Properties predicted by machine learning for real and hypothetical materials (not first-principles results)

When TlNdTe₂ (No. 166) is calculated with ML-DFT-r2SCAN, the mean lattice thermal conductivity with one isotope of each element at 300 K by the Boltzmann equation in r2SCAN is 1.1 W/(m K). We ran ML-DFT-r2SCAN on tellurium(VI) oxide (No. 63) and found that its mean lattice thermal conductivity with one isotope of each element at 300 K by the Boltzmann equation in r2SCAN is 36 W/(m K). We ran ML-r2SCAN+U on MgMn₂(AsO₄)₂ (No. 2) (for T = 300 K) and found that its isotopically pure lattice thermal conductivity is 4 W/(m K). We ran ML-r2SCAN+U on sodium nickel dioxide (No. 12) (for T = 300 K) and found that its isotopically pure lattice thermal conductivity is 19 W/(m K). When In2BAsSe3 (Cm) (at 300 K) is calculated with ML-r2SCAN+rVV10, the isotopically pure lattice thermal conductivity is 5 W/(m K). We ran ML-r2SCAN+rVV10 on PbHgSe2 (P3m1) and found that its mean lattice thermal conductivity with one isotope of each element at 300 K by the Boltzmann equation in r2SCAN is 0.6 W/(m K). We ran ML-r2SCAN+rVV10 on Li₂HgSiSe₄ (No. 111) (for T = 300 K) and found that its isotopically pure lattice thermal conductivity is 1.6 W/(m K). We ran ML-r2SCAN+U on BaSr3Te2O10 (Cmcm) (at 300 K) and found that its isotopically pure lattice thermal conductivity is 1.9 W/(m K).